Formula, Method, Remark, Work of separation W_sep [J m-2]
Mo (110)/Ca-terminated CaSnO3 (010) interface, ML-r2SCAN+rVV10, this method failed a lab check, 1.35
Pt (111)/HfC (001) interface, ML-r2SCAN+rVV10, this method failed a lab check, 3.48
TiN(001) on NiSi2(111) (fluorite structure), ML-r2SCAN+rVV10, this method failed a lab check, 1.54
RuAl(110) on WSi2(110) (molybdenum disilicide structure), ML-r2SCAN+rVV10, this method failed a lab check, 4.47
Ag (111)/V2C (110) interface, ML-r2SCAN+rVV10, this method failed a lab check, 2.54
TiN (001)/Ti-terminated Ti3AlC2 (0001) interface, ML-r2SCAN+rVV10, this method failed a lab check, 2.85
CuZn (110)/quartz-structured GeO2 (0001) interface, ML-r2SCAN+rVV10, this method failed a lab check, 0.34
CuPd (110)/Sr2TiO4 (001) interface, ML-r2SCAN+rVV10, this method failed a lab check, 1.11
Ag (001)/La-terminated La2SiO5 (010) interface, ML-r2SCAN+rVV10, this method failed a lab check, 0.71
Re (0001)/MgTiO3 (10−14) interface, ML-r2SCAN+rVV10, this method failed a lab check, 1.40
Al (001)/ZnO (10−10) interface, ML-r2SCAN+rVV10, this method failed a lab check, 1.74
La (111)/Pb-terminated PbTiO3 (100) interface, ML-r2SCAN+rVV10, this method failed a lab check, 1.47